These calculated values have been blurred a little, so none is exact

According to approximate DFT-HSE06, oxygen-site sulfur (S_O) in alpha-quartz germania (remark: the host may rearrange around S_O(+2)) has a (2+/1+) CTL below the CBM of 4.66 eV.

At the approximate DFT-HSE06 level, C on O's site next to F on O's site in α-Al2O3 [R-3c] (remark: C_O–F_O(+4) may not be converged) shows a (4+/3+) CTL below the CBM of 6.26 eV.